Calculated results with some random noise added

Si2N2O (Cmc21), Pt migration by the interstitial mechanism, orthorhombic, charge 0 by approximate HSE -> migration barrier (along [0 0 1]) 0.84 eV
GaN, nitrogen self-interstitial next to interstitial hydrogen by approximate HSE -> transition level above valence band (+2/+1) -0.05 eV
hexagonal La$_2$O$_3$, strontium-on-lanthanum substitution next to a silicon-on-lanthanum substitution by approximate HSE -> transition level above valence band (0/-2) 4.92 eV
HfO2 (Pca21), C on O's site next to interstitial H by approximate HSE (remark: the host may rearrange around C_O–H_i(+7); C_O–H_i(+7) may not be converged; the host may rearrange around C_O(+6); C_O(+6) may not be converged) -> binding energy (positive if they attract) (Fermi level at the host's own trapped hole's level) -1.38 eV
β-Ga$_2$O$_3$, zinc-on-gallium substitution next to a chlorine-on-oxygen substitution by approximate HSE -> binding energy (positive if they attract) (Fermi level at the conduction band's bottom) 1.24 eV
Si, interstitial nickel next to substitutional selenium by approximate HSE -> binding energy (positive if they attract) (Se_Si(+2) + Ni_i(0) → Se_Si–Ni_i(+2)) -0.3 eV
h-BN, nitrogen-on-boron antisite defect next to a carbon-on-boron substitution by approximate HSE (remark: some electrons of C_B–N_B(-2) may be the host's own; the host may rearrange around N_B(-1)) -> binding energy (positive if they attract) (C_B(-1) + N_B(-1) → C_B–N_B(-2)) 1.86 eV
theta-Al$_2$O$_3$, nitrogen-on-oxygen substitution next to a gallium-on-aluminum substitution by approximate HSE -> binding energy (positive if they attract) (Ga_Al(0) + N_O(0) → Ga_Al–N_O(0)) 0.28 eV